Machine-learning estimates, not calculations

Ce(001)/SiO2(100) (rutile structure) by ML-estimated r2SCAN+rVV10 (remark: this method failed a lab check: a work of adhesion's change between two substrates) -> work of separation (WoS) 1.13 J/m^2
P63/mmc Co(0001) on P312 SrGeTeO6(0001) by ML-estimated r2SCAN+rVV10 (remark: this method failed a lab check: work of separation) -> work of interfacial separation 0.49 J/m^2
Pmmn TaNi3(010) on P-3m1 BaMg2P2(10-11) by ML-estimated r2SCAN+rVV10 (remark: this method failed a lab check: work of separation) -> work of interfacial separation 2.26 J/m^2
tetragonal Nb5Se4(100)/cubic AlP(110) interface by ML-estimated r2SCAN+rVV10 (remark: this method failed a lab check: work of separation) -> work of interfacial separation 0.41 J/m^2
body-centered cubic V(110)/hexagonal TaS2(0001) interface by ML-estimated r2SCAN+rVV10 -> work of interfacial separation 3.17 J/m^2
I4/mcm CsN3(112) on P42/mnm TiO2(100) by ML-estimated r2SCAN+rVV10 -> work of interfacial separation 0.56 J/m^2
hexagonal Zn(0001)/cubic YP(100) interface by ML-estimated r2SCAN+rVV10 -> work of interfacial separation 1.01 J/m^2
orthorhombic Pd3S(001)/cubic pyrochlore Ca2Nb2O7(110) interface by ML-estimated r2SCAN+rVV10 (remark: this method failed a lab check: work of separation) -> work of interfacial separation 0.64 J/m^2
tetragonal CoPt(101)/cubic RbHgF3(100) interface by ML-estimated r2SCAN+rVV10 (remark: this method failed a lab check: work of separation) -> work of interfacial separation 1.58 J/m^2
cubic RbBr(100)/orthorhombic inverse perovskite Sr3SiO(010) interface by ML-estimated r2SCAN+rVV10 -> work of interfacial separation 0.47 J/m^2
cubic CdTe(111)A/rhombohedral Te4O9(0001) interface by ML-estimated r2SCAN+rVV10 -> work of interfacial separation 0.4 J/m^2
Pnnm FeAs2(010) on Fm-3m PbS(100) by ML-estimated r2SCAN+rVV10 -> work of interfacial separation 0.45 J/m^2